Neural-network predictions for materials that may not exist (not simulated directly):

In<sub>0.375</sub>Al<sub>0.625</sub>As<sub>0.375</sub>Sb<sub>0.625</sub>/In<sub>0.875</sub>Ga<sub>0.125</sub>As<sub>0.875</sub>Sb<sub>0.125</sub> heterojunction on a (001) GaSb substrate / ML-HSE06 + SOC (remark: this method failed a lab check) / E<sub>v</sub>(In<sub>0.375</sub>Al<sub>0.625</sub>As<sub>0.375</sub>Sb<sub>0.625</sub>) - E<sub>v</sub>(In<sub>0.875</sub>Ga<sub>0.125</sub>As<sub>0.875</sub>Sb<sub>0.125</sub>) 0.05 eV
ZnS<sub>0.5625</sub>Se<sub>0.125</sub>Te<sub>0.3125</sub>/In<sub>0.5</sub>Al<sub>0.5</sub>As<sub>0.375</sub>P<sub>0.625</sub> heterojunction on a (001) GaP substrate / ML-HSE06 + SOC (remark: this method failed a lab check) / E<sub>v</sub>(ZnS<sub>0.5625</sub>Se<sub>0.125</sub>Te<sub>0.3125</sub>) - E<sub>v</sub>(In<sub>0.5</sub>Al<sub>0.5</sub>As<sub>0.375</sub>P<sub>0.625</sub>) -0.09 eV
Ga<sub>0.375</sub>Al<sub>0.625</sub>Sb/Al<sub>0.9375</sub>In<sub>0.0625</sub>Sb heterojunction on a (110) InAs substrate / ML-HSE06 + SOC (remark: this method failed a lab check) / E<sub>v</sub>(Al<sub>0.625</sub>Ga<sub>0.375</sub>Sb) - E<sub>v</sub>(In<sub>0.0625</sub>Al<sub>0.9375</sub>Sb) 0.11 eV
GaAs/Zn<sub>0.5</sub>Mg<sub>0.5</sub>S<sub>0.875</sub>Te<sub>0.125</sub> heterojunction on a (110) GaAs substrate / ML-HSE06 + SOC (remark: this method failed a lab check) / E<sub>v</sub>(GaAs) - E<sub>v</sub>(Zn<sub>0.5</sub>Mg<sub>0.5</sub>S<sub>0.875</sub>Te<sub>0.125</sub>) 1.36 eV
In0.125Al0.875N/In0.1875Ga0.8125N on ZnO(0001) / ML-HSE06 + SOC (remark: this method failed a lab check) / E<sub>v</sub>(In<sub>0.125</sub>Al<sub>0.875</sub>N) - E<sub>v</sub>(In<sub>0.1875</sub>Ga<sub>0.8125</sub>N) -0.57 eV
MgTe<sub>0.4375</sub>S<sub>0.5625</sub>/Al<sub>0.625</sub>Ga<sub>0.375</sub>As<sub>0.125</sub>Sb<sub>0.875</sub> heterojunction on a (110) GaSb substrate / ML-HSE06 + SOC (remark: this method failed a lab check) / E<sub>v</sub>(MgS<sub>0.5625</sub>Te<sub>0.4375</sub>) - E<sub>v</sub>(Al<sub>0.625</sub>Ga<sub>0.375</sub>As<sub>0.125</sub>Sb<sub>0.875</sub>) -1.58 eV
In<sub>0.1875</sub>Ga<sub>0.8125</sub>As<sub>0.5625</sub>P<sub>0.4375</sub>/In<sub>0.1875</sub>Al<sub>0.8125</sub>As<sub>0.9375</sub>Sb<sub>0.0625</sub> heterojunction on a (001) GaAs substrate / ML-HSE06 + SOC (remark: this method failed a lab check) / E<sub>v</sub>(In<sub>0.1875</sub>Ga<sub>0.8125</sub>As<sub>0.5625</sub>P<sub>0.4375</sub>) - E<sub>v</sub>(In<sub>0.1875</sub>Al<sub>0.8125</sub>As<sub>0.9375</sub>Sb<sub>0.0625</sub>) 0.05 eV
Al<sub>0.9375</sub>In<sub>0.0625</sub>P/Ga<sub>0.875</sub>In<sub>0.125</sub>As heterojunction on a (001) InAs substrate / ML-HSE06 + SOC (remark: this method failed a lab check) / E<sub>v</sub>(In<sub>0.0625</sub>Al<sub>0.9375</sub>P) - E<sub>v</sub>(In<sub>0.125</sub>Ga<sub>0.875</sub>As) -0.64 eV